Machine-learning estimates, not calculations

crystal; space group; case; functional; result
monoclinic hafnium oxide; -; pair made of a Lu-on-Hf substitution and a N-on-O substitution; estimated DFT-HSE06; binding energy of the complex (Lu_Hf[-] + N_O[3+] -> (Lu_Hf-N_O)[2+], > 0 is attractive) 1 eV
4H-SiC; P63mc; F on Si's site next to Te on Si's site; estimated DFT-HSE06; binding energy of the complex (F_Si[+] + Te_Si[2+] -> (F_Si-Te_Si)[3+], > 0 is attractive) 0.29 eV
zinc blende aluminum arsenide; -; pair made of a Ba-on-Al substitution and a Ta-on-Al substitution; surrogate DFT-HSE06; binding energy of the complex (Ba_Al[0] + Ta_Al[2+] -> (Ba_Al-Ta_Al)[2+], > 0 is attractive) 0.29 eV
diamond cubic Si; Fd-3m; N on Si's site next to interstitial Mn; estimated DFT-HSE06; binding energy of the complex (N_Si[-] + Mnᵢ[+] -> (N_Si-Mnᵢ)[0], > 0 is attractive) 2.25 eV
tungstenite (tungsten disulfide); P6₃/mmc; pair made of an In-on-W substitution and a S vacancy; surrogate DFT-HSE06; binding energy of the complex (In_W[2-] + V_S[0] -> (In_W-V_S)[2-], > 0 is attractive) 0.55 eV
zinc blende gallium arsenide; -; pair made of a Ca-on-Ga substitution and a Ga antisite on the As site; ML-DFT-HSE06; binding energy of the complex (Fermi energy at mid-gap, > 0 is attractive) 0.13 eV
IGZO; P2/m; pair made of an As-on-Zn substitution and a Na-on-Zn substitution, an ordered alloy; estimated DFT-HSE06; binding energy of the complex (As_Zn[3+] + Na_Zn[-] -> (As_Zn-Na_Zn)[2+], > 0 is attractive) 1.23 eV
beta-gallium oxide; C2/m; pair made of a La-on-Ga substitution and a Li interstitial defect; ML-predicted DFT-HSE06; binding energy of the complex (neutral pair from neutral constituents, > 0 is attractive) 0.14 eV
monoclinic zirconia; -; pair made of a Ba-on-Zr substitution and a Mo-on-Zr substitution; ML-DFT-HSE06; binding energy of the complex (neutral pair from neutral constituents, > 0 is attractive) 3.95 eV
alpha-quartz silica; -; pair made of a C-on-O substitution and a Sb-on-Si substitution; ML-predicted DFT-HSE06; binding energy of the complex (C_O[0] + Sb_Si[0] -> (C_O-Sb_Si)[0], > 0 is attractive) 3.06 eV
HfZrO4; Pc; As on Zr's site next to Li on Zr's site, an ordered alloy; surrogate DFT-HSE06; binding energy of the complex (As_Zr[+] + Li_Zr[-] -> (As_Zr-Li_Zr)[0], > 0 is attractive) 0.8 eV
wurtzite GaN; P63mc; F on N's site next to interstitial Be; ML-predicted DFT-HSE06; binding energy of the complex (F_N[0] + Beᵢ[2+] + 2 e⁻ -> (F_N-Beᵢ)[0], > 0 is attractive) 1.22 eV